Predictions of a model fitted to DFT for real and hypothetical materials (not calculations)

With ML-RPBE, we obtain for the (112) surface of Y2ScPd4Al in I4/mmm a RPBE ΔE_ads(*N) of -0.93 eV.
Calculations on the (21-34) Ge1 Mn4 Si3 Te12 surface in R-3, No. 148 with ML-RPBE yield a RPBE ΔE_ads(*H) of 0.13 eV.
Calculations on the (101) Ba2 Pd1 surface in Pnma, No. 62 with ML-RPBE yield a DFT-RPBE CO adsorption energy of -0.91 eV.
Calculations on the (250) Ge1 Ni1 Tb1 surface in P222_1, No. 17 with ML-RPBE yield a RPBE ΔE_ads(*S) of -2.37 eV.
Calculations on the (02-21) Al6 Ir1 Ni6 Si2 surface in R-3m, No. 166 with ML-RPBE yield a RPBE ΔE_ads(*N) of 0.00 eV.
With ML-r2SCAN, we obtain for the (310) Ga12 V1 surface in Im-3, No. 204 an Ead of Cl using r²SCAN of -1.40 eV.
With an ML model of the study of adsorption in HSE06 (starting from r2SCAN's structures), we obtain for the (001) Ga1 La4 Ni1 surface in P2/m, No. 10 a COOH adsorption energy (HSE06) of -2.53 eV.
With an ML model of the study of adsorption in HSE06 (starting from r2SCAN's structures), we obtain for the (010) Al1 Fe3 O6 surface in Cmc2_1, No. 36 a hybrid-DFT (HSE06) adsorption energy for *H of -1.15 eV.
Calculations on the (110) Ba3 Ge4 Ir4 surface in I-43m, No. 217 with ML-r2SCAN yield an Ead of H using r²SCAN of -0.89 eV.
Calculations on the (001) C4 Si3 surface in Pbam, No. 55 with ML-RPBE yield a RPBE ΔE_ads(*H) of -0.62 eV.
With ML-r2SCAN, we obtain for the (101) Si3 Zr5 surface in I4/mcm, No. 140 an Ead of H using r²SCAN of -1.36 eV.
Calculations on the (001) In5 Nb1 Ti4 surface in P4mm, No. 99 with ML-r2SCAN yield an Ead of O using r²SCAN of -1.49 eV.
Calculations on the (11-28) Au1 Si1 U1 surface in P-6m2, No. 187 with ML-RPBE yield a RPBE ΔE_ads(*N) of -1.62 eV.
With ML-BEEF-vdW, on RPBE's structures, we obtain for the (001) ordered Ni2In0.5Ga0.5 surface in C2/m, No. 12 an adsorption energy ΔE_O calculated with the BEEF-vdW functional of 0.68 eV.
With ML-RPBE, we obtain for the (130) La4 Ni1 S4 Sr1 surface in Cmcm, No. 63 a RPBE ΔE_ads(*N) of -1.03 eV.
With ML-r2SCAN, we obtain for the (101) Cr1 O5 Sr3 surface in P4/ncc, No. 130 an Ead of O using r²SCAN of -0.34 eV.